A fitted model's guesses for real and hypothetical materials.

* Sc3SbPd3O12 (space group R-3): ML-r2SCAN, quasi-harmonic to first order r²SCAN orientation-averaged coefficient of linear thermal expansion at 300 K 6.3 ppm/°C
* amorphous Sb29Ga6Se37Te28: ML-DFT-r2SCAN (remark: a learned potential made the glass) ε(0) 32.9
* KNdTe2(10-11) covered by ZrN(100), coincidence cell 2: ML-r2SCAN+rVV10 with HSE06 band edges (remark: this method failed a lab check; 4f levels left out) barrier height ΦBn 0.17 eV
* monolayer BiOCl on Ti3C2Cl2: ML-r2SCAN+rVV10 with HSE06 band edges (remark: this method failed a lab check) barrier height ΦBn -0.02 eV
* NdNiSb (space group P6_3/mmc): ML-DFT-HSE06 (remark: 4f levels left out) estimated bandgap energy 0.00 eV
* hafnium silicon aluminum oxide glass (Hf0.69Si0.26Al0.05O1.975): ML-r2SCAN with HSE06's shift (remark: a learned potential made the glass; this method failed a lab check) estimated Eg (Tauc) 5.73 eV
* K2Rb3Br5 (space group C2/m): ML-r2SCAN+rVV10 electron effective mass m* 0.39 m₀
* La4Pd3Pt2RhAu6 (space group P-4m2): ML-DFT-r2SCAN plasma energy 3.30 eV
* non-crystalline Co-B-Ni-Si (18 at.% B, 15 at.% Ni and 12 at.% Si, balance Co): ML-DFT-r2SCAN (remark: a learned potential made the glass; the modulus is about 15% above a fully relaxed glass's) tensile modulus 173 GPa
* CdSe0.3125Te0.6875/Hg0.25Cd0.75S0.0625Te0.9375 on MgTe(110): ML-HSE06 with spin–orbit coupling (remark: this method failed a lab check) valence band step from Hg0.25Cd0.75S0.0625Te0.9375 to CdSe0.3125Te0.6875 -0.25 eV
* Ba2MnBN3 (space group P4/mmm): ML-DFT-r2SCAN electron effective mass m* 0.72 m₀
* FePt2 (space group I4/mcm), (211) face: ML-DFT-r2SCAN γ_surf 1.98 J/m^2
* zinc aluminum niobium germanium oxide glass (Zn0.62Al0.17Nb0.16Ge0.05O1.375): ML-r2SCAN+rVV10 (remark: a learned potential made the glass) tensile modulus 95 GPa
* Au (space group Fm-3m), dilute Y solute: ML-DFT-r2SCAN enthalpy of dissolution of the solute from its elemental form -2.72 eV
* Sm2O2S(0001)/WS2(0001) heterojunction: ML-r2SCAN+rVV10 with HSE06 band edges (remark: 4f levels left out) valence band step from WS2 to Sm2O2S -0.47 eV
* LaGa2 contact on CdTe(001): ML-r2SCAN with HSE06 band edges (remark: this method failed a lab check) barrier height ΦBn 0.05 eV
* Hf-Ta-Zr-O glass (cation ratio Hf:Ta:Zr = 81:15:4): ML-r2SCAN+rVV10 (remark: a learned potential made the glass) tensile modulus 144 GPa
* PtCu4Au (space group Pmmm): ML-DFT-r2SCAN enthalpy of formation -0.08 eV/atom
* LaCuO2(01-12) covered by CrSb(10-10): ML-r2SCAN+rVV10 with HSE06 band edges (remark: this method failed a lab check) barrier height ΦBn 1.78 eV
* KCr(CO3)2 (space group P-1): ML-r2SCAN+U and HSE06 static dielectric constant κ 6.50
* ZnTiO3(10-14)/AgAlTe2(110) heterojunction: ML-r2SCAN+rVV10 with HSE06 band edges valence band step from AgAlTe2 to ZnTiO3 -3.07 eV
* S-Sb-Se-Ge glass (32 at.% Sb, 24 at.% Se and 9 at.% Ge, balance S): an ML model of a learned potential density ρ 4.26 g cm⁻³
* trigonal GeO2(10-10)/Na2HgO2(001) heterojunction, coincidence cell 3: ML-r2SCAN+rVV10 with HSE06 band edges valence band step from Na2HgO2 to GeO2 -1.96 eV
* Cu2MnSiSe4 (space group Pmn21), (010) surface, from the bulk band edges: ML-DFT-r2SCAN ionization energy 5.13 eV